Output of a DFT surrogate for real and hypothetical materials.

[ML-r2SCAN meta-GGA] cesium rubidium neptunium fluoride (CsRb2NpF6) [C2/m]: predicted direct band gap = 0.89 eV
[ML-r2SCAN meta-GGA] CaAg2GeS4 [I222]: energy separation to the next conduction band = 1.45 eV
[ML-r2SCAN meta-GGA] Mg2Sr2As2O [I4/mmm]: hole-polaron mass m_pol = 0.68 m_e
[ML-r2SCAN+U+rVV10] ZnCl2 [R-3m], at 300 K: percentage of lattice thermal conductivity from wave-like tunnelling = 7.0